Estimates, from a fitted model

ML-estimated total thermal conductivity [W/(m K)]:
HgGe3Se7: 0.78
AgLuS2: 1.2
Ti4CoGa2: 7.5
ReAgIrO6: 3.0
NaTl2I3: 0.28
K0.03Tl0.97AgSe: 0.25
InEuO3: 6.7
Zr0.38Sc0.62Sn3: 22
Al2Tl3F9: 1.3
Dy1.84Lu0.16O7Zr2: 1.7
NaErF4: 4.2
AsS0.25Se0.75: 1.0
Zn0.22Be0.78Se: 16
Sn2Ag16Cd3Te3Se12: 0.23
LiY0.84Lu0.16F4: 4.6
CsZnF3 (cesium zinc trifluoride): 2.0
Mg3B2Ge3O12: 3.9
CaFBaFeO3: 3.1
Zn3H2O2F4: 2.9
MgSeO3: 3.1
Zr1.12Fe0.98Sb0.864As0.036: 5.1
TiMn2Se6: 2.5
Cs0.96Rb0.04Ag2I3: 0.14
LiB5H10S13: 2.0
AlSe (aluminum monoselenide): 14
Al2MgSiSe6: 1.2
PH9S4N2: 1.7
Ca3Yb4I6O18: 1.9
Zr0.9Ti0.1CoSb: 12
Cd3Ca2Ge2As6: 1.3
RbGe2IBr8: 0.47
La2Te2Tl: 7.6